Throughout this document, values are a machine-learned model's estimates of what the named functional would produce, not calculations or measurements. Some random noise has been added.

For Pt(111) on SiO2(001) (α-cristobalite structure) with 7.0 C atoms per square nanometre where the two meet (remark: this method failed a lab check: a work of adhesion's change between two substrates), the work of separation (relaxed separated slabs minus the joined interface, per unit area, with the impurity on its preferred side) at the ML-estimated r2SCAN+rVV10 level of theory is 2.1 J/m².
Result for the Pt3Sn(111)/V-ended VB2(0001) (aluminium diboride structure) interface after the addition of a sheet density of 9.0e14 N atoms per cm² (remark: this method has passed no lab check, and failed one on pairs that react), ML-estimated r2SCAN+rVV10 level, work of separation after relaxation: about 1.9 J/m².
With exchange and correlation described by ML-estimated r2SCAN+rVV10, the relaxed separation work for the K(110)-on-Ti-ended 211 MAX-type Ti2AlN(0001) interface carrying 1.3e15 C atoms per square centimetre (remark: this method has passed no lab check, and failed one on pairs that react) is 1.5 J/m².
Property: relaxed work of separation; system: the interface between Pt3Sn(111) and rock salt-type TiC(001) containing Cl at 0.15 monolayer coverage (remark: not checked against measurements); ML-estimated r2SCAN value: about 0.8 J/m².
Note that the ML-estimated r2SCAN+rVV10 work of separation (relaxed separated slabs minus the joined interface, per unit area, with the impurity on its preferred side) for an interface holding 0.73 ML of C between Al(001) and NaF(110) (rock salt structure) (remark: this method failed a lab check: a work of adhesion's change between two substrates) is 0.78 J/m².
The table lists the ML-estimated r2SCAN+rVV10 relaxed work of separation (cost per unit area of detaching the film, with the impurity on the more favourable face) for the interface between Cr(110) and TaN-ended TaN(11-21) (ε-TaN structure) containing 1.1e15 atoms/cm² of O (remark: this method has passed no lab check, and failed one on pairs that react) as 1.80 J/m².
Within ML-estimated r2SCAN, the work of adhesion (energy per area to part the interface into relaxed surfaces, leaving the impurity where the energy is lower) for anti-CdI2-type Ta2C(0001) covered first with Cl at a dose of 1.3e15 cm^-2 and then with Nb(110) (remark: not checked against measurements) comes to 1.6 J/m2.
The ML-estimated r2SCAN+rVV10 relaxed film-substrate work of separation for a layer of Ba(110) on a substrate of Co2Si-type Ni2Si(210) with C at a dose of 5.6e14 cm^-2 sandwiched between them (remark: this method has passed no lab check, and failed one on pairs that react) is about 2.2 J/m2.
What does ML-estimated r2SCAN give for the relaxed separation work (lower of the values for leaving the impurity on the film or on the substrate) of the NiAl(110)/Y-ended YB2(11-21) (aluminium diboride structure) interface with 13.2 atoms/nm² of Cl (remark: not checked against measurements)? 0.10 J/m².
In ML-estimated r2SCAN+rVV10, the work of separation (relaxed, with the impurity staying on whichever surface gives the lower energy) associated with the interface between In(101) and TiN(110) (rock salt structure) containing 2.0e14 Mn atoms per square centimetre (remark: this method has passed no lab check, and failed one on pairs that react) is 2.1 J/m².
For a system consisting of the Zn(0001)/Al2O3(0001) (corundum structure) interface after the addition of 11.5 atoms of Cl per square nanometre (remark: not checked against measurements), the ML-estimated r2SCAN relaxed work of separation (impurity left on the energetically preferred surface) is about 0.6 J/m2.
Modelling Cu3Au(111) on rock salt-type SrO(001) with Mg at a coverage of 0.70 ML between them (remark: not checked against measurements) with ML-estimated r2SCAN, one finds that the work of separation (relaxed separated slabs minus the joined interface, per unit area, with the impurity on its preferred side) is 1.2 J/m².
We report the ML-estimated r2SCAN impurity-modified work of separation for the Fe(110)/BaO-ended BaSnO3(001) (cubic perovskite structure) interface with Cl at a dose of 1.4e15 cm^-2 (remark: not checked against measurements) as about 0.0 J/m2.
Based on ML-estimated r2SCAN, the relaxed work of separation for WO2(100) (tugarinovite structure) coated with CuAu(101), with C at a dose of 1.2e15 cm^-2 at the boundary (remark: not checked against measurements) is estimated at 0.9 J/m².
Next is the Al3Sc(111)/TiSi2(111) (C49 structure) boundary decorated with 2.9 N atoms per square nanometre (remark: this method has passed no lab check, and failed one on pairs that react), where ML-estimated r2SCAN+rVV10 puts the work of separation (relaxed, with the impurity staying on whichever surface gives the lower energy) at about 2.0 J/m2.
In ML-estimated r2SCAN+rVV10, the relaxed separation work (lower of the values for leaving the impurity on the film or on the substrate) associated with the Ca(111)/rock salt-type TiN(110) boundary decorated with Cl at a coverage of 1/2 ML (remark: this method has passed no lab check, and failed one on pairs that react) is 2.3 J/m².
